Machine-learning estimates for possibly hypothetical materials (not simulated directly).

Calculations on monoclinic TaGaI2ClO2 (C2/m) with ML-HSE yield a predicted VBM–CBM gap of 2.06 eV.